According to ML-r2SCAN with hybrid band edges, the Ga0.7Ti0.3O1.65/Ge heterojunction (remark: a learned potential made the glass; this method failed a lab check) has a conduction-band edge of Ga0.7Ti0.3O1.65 above that of Ge of 1.3 eV.

According to ML-r2SCAN with hybrid band edges, amorphous Ga0.8Ti0.2O1.6 on GaN (remark: a learned potential made the glass; this method failed a lab check) has a conduction-band edge of Ga0.8Ti0.2O1.6 above that of GaN of 0.9 eV.

According to ML-r2SCAN with hybrid band edges, the Si2Nd2O7/4H-SiC heterojunction (remark: a learned potential made the glass; this method failed a lab check; 4f levels left out) has a conduction-band edge of Si2Nd2O7 above that of 4H-SiC of 1.6 eV.

At the ML-r2SCAN with hybrid band edges level, the SiSnO4/GaN heterojunction (remark: a learned potential made the glass; this method failed a lab check) shows a conduction-band edge of SiSnO4 above that of GaN of 0.3 eV.

According to ML-r2SCAN with hybrid band edges, the La0.7Al0.3O1.5/InAs heterojunction (remark: a learned potential made the glass; this method failed a lab check) has a conduction-band edge of La0.7Al0.3O1.5 above that of InAs of 3.5 eV.

At the ML-r2SCAN with hybrid band edges level, amorphous Ti0.7Hf0.3Te1.71N0.19 on InGaP2 (remark: a learned potential made the glass; this method failed a lab check) shows a conduction-band edge of Ti0.7Hf0.3Te1.71N0.19 above that of InGaP2 of 0.9 eV.

According to ML-r2SCAN with hybrid band edges, the InLuO3/4H-SiC heterojunction (remark: a learned potential made the glass; this method failed a lab check) has a conduction-band edge of InLuO3 above that of 4H-SiC of -1.5 eV.

At the ML-r2SCAN with hybrid band edges level, the Ta0.8Mg0.2O2.2/Si3Ge heterojunction (remark: a learned potential made the glass; this method failed a lab check) shows a conduction-band edge of Ta0.8Mg0.2O2.2 above that of Si3Ge of 1.0 eV.

According to ML-r2SCAN with hybrid band edges, the Hf0.8Mg0.2O1.8/4H-SiC heterojunction (remark: a learned potential made the glass; this method failed a lab check) has a conduction-band edge of Hf0.8Mg0.2O1.8 above that of 4H-SiC of 0.9 eV.

According to ML-r2SCAN with hybrid band edges, the Tm0.6Al0.4O1.5/InP heterojunction (remark: a learned potential made the glass; this method failed a lab check; 4f levels left out) has a conduction-band edge of Tm0.6Al0.4O1.5 above that of InP of 2.7 eV.

At the ML-r2SCAN with hybrid band edges level, the SiN0.52O1.22/InGaAs2 heterojunction (remark: a learned potential made the glass; this method failed a lab check) shows a conduction-band edge of Si1O1.22N0.52 above that of InGaAs2 of 4.1 eV.

At the ML-r2SCAN with hybrid band edges level, the Hf0.5Mg0.5O0.91N0.39/InAs heterojunction (remark: a learned potential made the glass; this method failed a lab check) shows a conduction-band edge of Hf0.5Mg0.5O0.91N0.39 above that of InAs of 2.8 eV.